Rough figures, taken from calculations and perturbed at random.

The approximate HSE06 + SOC number for the CBO (In0.25Al0.4375Ga0.3125N relative to In0.125Ga0.875N) of In0.125Ga0.875N/In0.25Al0.4375Ga0.3125N on In0.125Ga0.875N(0001) is about 0.2 eV.
The approximate HSE06 + SOC prediction for the CBO (GaN relative to In0.0625Al0.25Ga0.6875N) of the In0.0625Al0.25Ga0.6875N/gallium nitride interface, coherently strained to (0001)-oriented GaN is about -0.24 eV.
For the Al0.5Ga0.5As0.125Sb0.875/InxGa1−xAs (x = 0.875) interface, coherently strained to (001)-oriented In0.8125Ga0.1875As, approximate HSE06 + SOC gives the CBO (In0.875Ga0.125As relative to Al0.5Ga0.5As0.125Sb0.875) as -1.59 eV.
Approximate HSE06 + SOC CBO (In0.875Al0.125As relative to InP) for the indium phosphide/InxAl1−xAs (x = 0.875) interface, coherently strained to (110)-oriented InP: about 0.1 eV.
For the CBO (SrHf0.5Ti0.5O3 relative to Ba0.5Ca0.5GeO3) of the BaxCa1−xGeO3 (x = 0.5)/SrHfxTi1−xO3 (x = 0.5) interface, coherently strained to (001)-oriented SrTiO3 (remark: this method failed a lab check: barrier for electrons), approximate dielectric-dependent hybrid + SOC yields 2.6 eV.
If you need the CBO (Al0.3125Ga0.6875N relative to In0.25Al0.75N) for In0.25Al0.75N/Al0.3125Ga0.6875N on In0.0625Ga0.9375N(0001), approximate HSE06 + SOC gives 0.1 eV.
